Learned estimates of DFT results for possibly hypothetical materials.

When BaPb2F [Fd-3m] is calculated with ML-r2SCAN+rVV10, the V/N is 29.0 Å³/atom.